# A fitted model's guesses for real and hypothetical materials (not calculations)

Formula; Theory; Remark; Predicted optical gap E_opt from Tauc extrapolation [eV]
non-crystalline LaPHfON (14.5 at.% La, 14.1 at.% P, 7.6 at.% Hf, 47.2 at.% O and 16.6 at.% N); ML-r2SCAN with HSE06's shift; "a learned potential made the glass; this method failed a lab check"; 4.40
non-crystalline tungsten tin oxide (W0.91Sn0.09O2.91); ML-r2SCAN with HSE06's shift; "a learned potential made the glass; this method failed a lab check"; 3.94
non-crystalline GeZnON (23.2 at.% Ge, 18.2 at.% Zn, 46.9 at.% O and 11.7 at.% N); ML-r2SCAN with HSE06's shift; "a learned potential made the glass; this method failed a lab check"; 3.08
non-crystalline Ge-Sb (33 at.% Sb, balance Ge); ML-r2SCAN with HSE06's shift; "a learned potential made the glass; this method failed a lab check"; 0.27
non-crystalline Ge-In-S (30 at.% In and 28 at.% S, balance Ge); ML-r2SCAN with HSE06's shift; "a learned potential made the glass; this method failed a lab check"; 0.37
non-crystalline Te-Sb-Ga (32 at.% Sb and 25 at.% Ga, balance Te); ML-r2SCAN with HSE06's shift; "a learned potential made the glass; this method failed a lab check"; 0.59
non-crystalline Sb-Te-Se (31 at.% Te and 29 at.% Se, balance Sb); ML-r2SCAN with HSE06's shift; "a learned potential made the glass; this method failed a lab check"; 0.90
non-crystalline Se-Ag (44 at.% Ag, balance Se); ML-r2SCAN with HSE06's shift; "a learned potential made the glass; this method failed a lab check"; 0.83
amorphous B92Mo8 oxide; ML-r2SCAN with HSE06's shift; "a learned potential made the glass; this method failed a lab check"; 5.05
amorphous Hf43Co29Ti28 oxynitride with 13% N; ML-r2SCAN with HSE06's shift; "a learned potential made the glass; this method failed a lab check"; 3.63
amorphous Ge75Bi25 oxide; ML-r2SCAN with HSE06's shift; "a learned potential made the glass; this method failed a lab check"; 4.43
non-crystalline Ge-S-Si (31 at.% S and 23 at.% Si, balance Ge); ML-r2SCAN with HSE06's shift; "a learned potential made the glass; this method failed a lab check"; 0.91
non-crystalline Se-Mg-Ge (17 at.% Mg and 14 at.% Ge, balance Se); ML-r2SCAN with HSE06's shift; "a learned potential made the glass; this method failed a lab check"; 1.91
non-crystalline IWO (In:W = 97:3); ML-r2SCAN with HSE06's shift; "a learned potential made the glass; this method failed a lab check"; 2.18
amorphous Hf71Al19Zr10 oxynitride with 50% N; ML-r2SCAN with HSE06's shift; "a learned potential made the glass; this method failed a lab check"; 3.30
non-crystalline zirconium aluminum titanium oxide (Al/(Zr+Al+Ti) = 0.44, Ti/(Zr+Al+Ti) = 0.04); ML-r2SCAN with HSE06's shift; "a learned potential made the glass; this method failed a lab check"; 4.79